| Compound | Functional | Remark | Schottky barrier height for electrons [eV] |
|---|---|---|---|
| C (0001) (P6_3/mmc)/LaAlO3 (10-14) (R-3c) | ML-r2SCAN+rVV10 with HSE06 band edges | this method failed a lab check | 2.33 |
| RuAl (110) (Pm-3m)/AlNbO4 (001) (C2/m) | ML-r2SCAN+rVV10 with HSE06 band edges | this method failed a lab check | 1.02 |
| In (101) (I4/mmm)/B4C (010) (Cm) | ML-r2SCAN+rVV10 with HSE06 band edges | this method failed a lab check | 2.07 |
| Mg (0001) (P6_3/mmc)/SrMg2As2 (10-11) (P-3m1), coincidence cell 3 | ML-r2SCAN+rVV10 with HSE06 band edges | this method failed a lab check | 0.76 |
| C2/m TaAs2(100) on I-42d CuAlTe2(110) | ML-r2SCAN+rVV10 with HSE06 band edges | this method failed a lab check | 1.35 |
| Cu (100) (Fm-3m)/Pr2O2S (0001) (P-3m1) | ML-r2SCAN+rVV10 with HSE06 band edges | this method failed a lab check; 4f levels left out | 1.32 |
| P-62m Pd2Si(0001) on R-3m Ge4As2Te7(0001) | ML-r2SCAN+rVV10 with HSE06 band edges | this method failed a lab check | 0.08 |
| FeNi (101) (P4/mmm)/SrTiO3 (100) (Pm-3m) | ML-r2SCAN+rVV10 with HSE06 band edges | this method failed a lab check | 0.37 |
| Pm-3m MgAu(111) on P-3m1 AgScSe2(0001) | ML-r2SCAN+rVV10 with HSE06 band edges | this method failed a lab check | 0.54 |
| CuSe2 (010) (Pnnm)/HfO2 (110) (Pca2_1) | ML-r2SCAN+rVV10 with HSE06 band edges | this method failed a lab check | 3.93 |
| YB4 (110) (P4/mbm)/AgAlSe2 (103) (I-42d) | ML-r2SCAN+rVV10 with HSE06 band edges | this method failed a lab check | 0.86 |
| HoTe (100) (Fm-3m)/Sc2Si2O7 (110) (C2/m) | ML-r2SCAN+rVV10 with HSE06 band edges | this method failed a lab check; 4f levels left out | 0.92 |
| P4/mmm MnPt(110) on F-43m GaN(110) | ML-r2SCAN+rVV10 with HSE06 band edges | this method failed a lab check | 1.10 |
| Ta2C (0001) (P-3m1)/GaPO4 (0001) (P3_121) | ML-r2SCAN+rVV10 with HSE06 band edges | this method failed a lab check | 1.67 |
| I4/mmm In(001) on Cmcm TlI(010) | ML-r2SCAN+rVV10 with HSE06 band edges | this method failed a lab check | 0.76 |
| LaMg (100) (Pm-3m)/BaS (100) (Fm-3m) | ML-r2SCAN+rVV10 with HSE06 band edges | this method failed a lab check | 0.10 |
| ScPd3 (100) (Pm-3m)/MgO (100) (Fm-3m) | ML-r2SCAN+rVV10 with HSE06 band edges | this method failed a lab check | 3.22 |
| I4/mcm Hf2Si(101) on P41212 SiO2(100) | ML-r2SCAN+rVV10 with HSE06 band edges | this method failed a lab check | 2.81 |
| NdGa2 (10-11) (P6/mmm)/MgO (100) (Fm-3m) | ML-r2SCAN+rVV10 with HSE06 band edges | this method failed a lab check; 4f levels left out | 2.99 |
| CoGa3 (100) (P4_2/mnm)/ZnO (11-20) (P6_3mc), coincidence cell 3 | ML-r2SCAN+rVV10 with HSE06 band edges | this method failed a lab check | 0.06 |
| CrSb (10-10) (P6_3/mmc)/CaO2 (001) (I4/mmm) | ML-r2SCAN+rVV10 with HSE06 band edges | this method failed a lab check | 3.56 |
| LaMg (100) (Pm-3m)/GaS (0001) (P6_3/mmc) | ML-r2SCAN+rVV10 with HSE06 band edges | this method failed a lab check | 1.26 |
| PtSi (101) (Pnma)/GeSb2Te4 (0001) (R-3m) | ML-r2SCAN+rVV10 with HSE06 band edges | this method failed a lab check | 0.02 |
| Pm-3m ThRh3(100) on Pm-3m RbHgF3(100), fit 2 | ML-r2SCAN+rVV10 with HSE06 band edges | this method failed a lab check | -0.26 |